Nb₈Cr (space group I4/mmm) was studied in ML-r²SCAN, where its G-modulus equals 29.3 GPa.